* amorphous Si50Mg38La12 oxynitride with 46% N: ML-r2SCAN with HSE06's shift (remark: a learned potential made the glass; this method failed a lab check) estimated optical band gap Eg from the Tauc plot 4.73 eV
* Zr0.81Ti0.11Hf0.08O2 glass: ML-r2SCAN with HSE06's shift (remark: a learned potential made the glass; this method failed a lab check) estimated optical band gap Eg from the Tauc plot 4.54 eV
* Hf0.51La0.29Si0.14Zr0.06O1.855 glass: ML-r2SCAN with HSE06's shift (remark: a learned potential made the glass; this method failed a lab check) estimated optical band gap Eg from the Tauc plot 5.58 eV
* amorphous Si80Sr20 oxynitride with 25% N: ML-r2SCAN with HSE06's shift (remark: a learned potential made the glass; this method failed a lab check) estimated optical band gap Eg from the Tauc plot 5.46 eV
* Ti0.64Pb0.3Nb0.06O1.73 glass: ML-r2SCAN with HSE06's shift (remark: a learned potential made the glass; this method failed a lab check) estimated optical band gap Eg from the Tauc plot 3.66 eV
* Hf0.51Nb0.49O2.245 glass: ML-r2SCAN with HSE06's shift (remark: a learned potential made the glass; this method failed a lab check) estimated optical band gap Eg from the Tauc plot 4.30 eV
* As19In10S19Te52 glass: ML-r2SCAN with HSE06's shift (remark: a learned potential made the glass; this method failed a lab check) estimated optical band gap Eg from the Tauc plot 0.76 eV
* amorphous Ga75Si17W5Sb3 oxide: ML-r2SCAN with HSE06's shift (remark: a learned potential made the glass; this method failed a lab check) estimated optical band gap Eg from the Tauc plot 4.07 eV
* B0.58Si0.42O1.71 glass: ML-r2SCAN with HSE06's shift (remark: a learned potential made the glass; this method failed a lab check) estimated optical band gap Eg from the Tauc plot 8.20 eV
* La0.71B0.29O1.5 glass: ML-r2SCAN with HSE06's shift (remark: a learned potential made the glass; this method failed a lab check) estimated optical band gap Eg from the Tauc plot 5.41 eV
* In42Se27Te31 glass: ML-r2SCAN with HSE06's shift (remark: a learned potential made the glass; this method failed a lab check) estimated optical band gap Eg from the Tauc plot 0.96 eV
* As45In23Se19Te13 glass: ML-r2SCAN with HSE06's shift (remark: a learned potential made the glass; this method failed a lab check) estimated optical band gap Eg from the Tauc plot 0.76 eV
* Ge37P11Sb17Si35 glass: ML-r2SCAN with HSE06's shift (remark: a learned potential made the glass; this method failed a lab check) estimated optical band gap Eg from the Tauc plot 0.58 eV
* Ge64In7Si29 glass: ML-r2SCAN with HSE06's shift (remark: a learned potential made the glass; this method failed a lab check) estimated optical band gap Eg from the Tauc plot 0.66 eV
* amorphous Ta56La24Nb20 oxide: ML-r2SCAN with HSE06's shift (remark: a learned potential made the glass; this method failed a lab check) estimated optical band gap Eg from the Tauc plot 4.59 eV
* In21Se79 glass: ML-r2SCAN with HSE06's shift (remark: a learned potential made the glass; this method failed a lab check) estimated optical band gap Eg from the Tauc plot 1.28 eV